Estimated by a model fitted to DFT

| Formula | Symmetry | Case | Functional | Result |
|---|---|---|---|---|
| 2H-molybdenum(IV) sulfide | P6_3/mmc | As–P defect pair (As_S–P_S) | estimated HSE06 | E_bind (As_S^{-} + P_S^{-} → (As_S-P_S)^{2-}, > 0 is attractive) -0.25 eV |
| diamond cubic elemental silicon | Fd-3m | Au–Au defect pair (Au_Si–Au_Si) | ML-HSE06 | E_bind (Au_Si^{-} + Au_Si^{0} → (Au_Si-Au_Si)^{-}, > 0 is attractive) 1.57 eV |
| m-zirconium oxide | - | Ba–Mn defect pair (Ba_Zr–Mn_Zr) | ML-HSE06 | E_bind (neutral defects, > 0 is attractive) 1.03 eV |
| zinc-blende GaSb | F-43m | Y on Ga's site next to Y on Ga's site | ML-HSE06 | E_bind (neutral defects, > 0 is attractive) -0.09 eV |
| bixbyite indium sesquioxide | Ia-3 | Ga–Ti defect pair (Ga_O–Ti_In) | ML-HSE06 | E_bind (Ga_O^{5+} + Ti_In^{+} → (Ga_O-Ti_In)^{6+}, > 0 is attractive) -0.81 eV |
| hafnium zirconate (HfZrO4) | Pc | Fe–Co defect pair (Fe_Zr–Co_i), an ordered alloy | estimated HSE06 | E_bind (Fe_Zr^{-} + Co_i^{+} → (Fe_Zr-Co_i)^{0}, > 0 is attractive) 0.96 eV |
| hafnium dioxide (HfO2) | Pca2_1 | Na–Sc defect pair (Na_Hf–Sc_Hf) | ML-HSE06 | E_bind (Fermi energy at the conduction band edge, > 0 is attractive) -0.43 eV |
| zinc-blende InP | F-43m | O on P's site next to interstitial Fe | ML-predicted HSE06 | E_bind (Fermi energy at the conduction band edge, > 0 is attractive) 0.56 eV |
| beta-Si3N4 | P63/m | Cd on Si's site next to O on N's site | ML-estimated HSE06 | E_bind (Cd_Si^{0} + O_N^{+} → (Cd_Si-O_N)^{+}, > 0 is attractive) 1.1 eV |
| hexagonal lanthanum(III) oxide | P-3m1 | I–vacancy defect pair (I_O–Vac_O) | ML-HSE06 | E_bind (Fermi energy at the conduction band edge, > 0 is attractive) 0.92 eV |
| zincite (zinc monoxide) | - | vacancy–F defect pair (Vac_O–F_i) | estimated HSE06 | E_bind (Fermi energy at the conduction band edge, > 0 is attractive) 0.65 eV |
| α-quartz silicon(IV) oxide | P3_221 | Cu–Cu defect pair (Cu_i–Cu_i) | estimated HSE06 | E_bind (neutral defects, > 0 is attractive) 3.8 eV |
| indium gallium zinc oxide (InGaZnO4) | P2/m | Al–Nb defect pair (Al_Zn–Nb_In), an ordered alloy | ML-predicted HSE06 | E_bind (Fermi energy at mid-gap, > 0 is attractive) -0.51 eV |
| cubic cadmium(II) telluride | - | Be–Mn defect pair (Be_i–Mn_i) | ML-estimated HSE06 | E_bind (Be_i^{2+} + Mn_i^{+} → (Be_i-Mn_i)^{3+}, > 0 is attractive) -0.36 eV |
| 4H-carborundum | P6_3mc | Cl–Cl defect pair (Cl_C–Cl_C) | ML-predicted HSE06 | E_bind (Cl_C^{-} + Cl_C^{-} → (Cl_C-Cl_C)^{2-}, > 0 is attractive) 0.63 eV |
| C | Fd-3m | Be on C's site next to Te on C's site | estimated HSE06 | E_bind (Be_C^{2-} + Te_C^{+} → (Be_C-Te_C)^{-}, > 0 is attractive) 3.7 eV |